Properties predicted by machine learning for known or invented materials (not calculations)

formula; symmetry; system; theory; remark; (1+/0) CTL above the VBM [eV]
HfSnS3; Pnma; Pr_Sn; ML-r2SCAN+rVV10 with HSE06 band edges; "further charges may be stable; 4f levels left out"; 1.64
Ba2CaBi2; Cmc21; K_Ba; ML-DD-RSH-CAM; further charges may be stable; 0.01
Hf3GeO8; I-42m; Cr_Hf; ML-r2SCAN with HSE06 band edges; further charges may be stable; 1.71
MgZn3S4; I-42m; Be_Zn; ML-r2SCAN with HSE06 band edges; further charges may be stable; 0.01
Ba3Sc4O9; R-3m; O_i; ML-DFT-HSE06; further charges may be stable; 0.48
RaNa2Si3Sn7S16; P-31m; P_Na; ML-r2SCAN+rVV10 with HSE06 band edges; further charges may be stable; 1.13
Mg2CaAl2As4; C2/m; vanadium replacing Ca; ML-r2SCAN+rVV10 with HSE06 band edges; further charges may be stable; 0.14
C6H12CuN4OS2; Cc; Cu_i; ML-r2SCAN with HSE06 band edges; further charges may be stable; 2.40